Machine-learning estimates, not calculations

According to ML-r2SCAN+rVV10, Pm-3m HoTl(100) on top of Pm-3m Cu3Au(100) has an interfacial work of separation of 3.2 J/m^2. According to ML-r2SCAN+rVV10, Fm-3m CoSi2(110) on Pm-3m SrTiO3(110) (remark: this method failed a lab check: work of separation) has an interfacial work of separation of 1.81 J/m^2. At the ML-r2SCAN+rVV10 level, P6/mmm LaCu2(10-10) on top of Pm-3m TmAu(100) shows an interfacial work of separation of 2.84 J/m^2. According to ML-r2SCAN+rVV10, P4/nmm Bi2OS2(001) on top of I4mm BST50(110) [perovskite (100)] has an interfacial work of separation of 1.23 J/m^2. At the ML-r2SCAN+rVV10 level, Pm-3m TbZn(100) on top of R-3m KPrO2(10-14) (remark: this method failed a lab check: work of separation) shows an interfacial work of separation of 1.09 J/m^2. At the ML-r2SCAN+rVV10 level, Fm-3m rhodium(111) on top of Fm-3m cesium hydride (100) (remark: this method failed a lab check: work of separation) shows an interfacial work of separation of 1.5 J/m^2. At the ML-r2SCAN+rVV10 level, C2/m CuAl(11-2) on top of Fddd BaAu2P4(001) (remark: this method failed a lab check: work of separation) shows an interfacial work of separation of 2.01 J/m^2. At the ML-r2SCAN+rVV10 level, P-3m1 Zr5Te6(10-10) on Pnma PtGe(011) shows an interfacial work of separation of 1.15 J/m^2.